crystal	space group	theory	effective hole mass [mₑ]
TaO<sub>5</sub>P	#2	ML-r2SCAN	3.7
TiAc<sub>2</sub>P<sub>2</sub>N<sub>6</sub>	#166	ML-r2SCAN	0.65
ScCo<sub>4</sub>P<sub>3</sub>O<sub>12</sub>	#58	ML-r2SCAN+U	9.2
Sn<sub>2</sub>O<sub>2</sub>H<sub>2</sub>ICl	#156	ML-r2SCAN	1.19
BaSi7N10	Pmmm	ML-r2SCAN	2.06
Ni<sub>3</sub>FrTe<sub>2</sub>P<sub>3</sub>O<sub>14</sub>	#2	ML-r2SCAN	10.8
BaTeS<sub>3</sub>	#62	ML-r2SCAN+rVV10	1.21
ZrCo<sub>3</sub>O<sub>5</sub>	#14	ML-r2SCAN+U	6.1
RbNbO<sub>9</sub>S<sub>2</sub>	#62	ML-r2SCAN	17.3
TlKF<sub>2</sub>	#129	ML-r2SCAN	1.02
CdZnTl<sub>12</sub>Cl<sub>16</sub>	#155	ML-r2SCAN+rVV10	1.57
Sr6Ca3Cr2MoO18	P-4m2	ML-r2SCAN	3.06